Estimated by a model fitted to DFT

{"formula": "Fm-3m Ni(100) on Pm-3m Pd3Sn(100)", "xc": "ML-predicted r2SCAN+rVV10", "work of separation [J/m²]": 3.88}
{"formula": "cubic Ni3Si (110)/cubic V3Ge (110) junction", "xc": "ML-predicted r2SCAN+rVV10", "work of separation [J/m²]": 6.3}
{"formula": "R-3m PdCoO2(0001) on P63/mmc Li3P(10-10)", "xc": "ML-predicted r2SCAN+rVV10", "remark": "this method failed a lab check: work of separation", "work of separation [J/m²]": 2.26}
{"formula": "Im-3m V(110) on P42/mnm CrO2(100)", "xc": "ML-predicted r2SCAN+rVV10", "work of separation [J/m²]": 4.85}
{"formula": "orthorhombic Pd3Te2 (110)/tetragonal FePt (001) junction", "xc": "ML-predicted r2SCAN+rVV10", "work of separation [J/m²]": 3.12}
{"formula": "monoclinic ZnWO4 (110)/hexagonal ScAl3C3 (0001) junction", "xc": "ML-predicted r2SCAN+rVV10", "work of separation [J/m²]": 2.88}
{"formula": "hexagonal Ti2GaN (0001)/cubic ZrC (100) junction", "xc": "ML-predicted r2SCAN+rVV10", "work of separation [J/m²]": 3.78}
{"formula": "cubic HfN (100)/tetragonal Ba4As2O (101) junction", "xc": "ML-predicted r2SCAN+rVV10", "remark": "this method failed a lab check: work of separation", "work of separation [J/m²]": 0.78}
{"formula": "cubic Fe4N (110)/cubic ZnS (110) junction", "xc": "ML-predicted r2SCAN+rVV10", "remark": "this method failed a lab check: work of separation", "work of separation [J/m²]": 2.18}
{"formula": "monoclinic Co2Al9 (001)/cubic RuSe2 (100) junction", "xc": "ML-predicted r2SCAN+rVV10", "remark": "this method failed a lab check: work of separation", "work of separation [J/m²]": 1.92}
{"formula": "hexagonal TaSi2 (10-11)/tetragonal MgF2 (100) junction", "xc": "ML-predicted r2SCAN+rVV10", "remark": "this method failed a lab check: work of separation", "work of separation [J/m²]": 0.46}
{"formula": "Fm-3m Pt(111) on I4/mmm Y2BiO2(001)", "xc": "ML-predicted r2SCAN+rVV10", "work of separation [J/m²]": 4.03}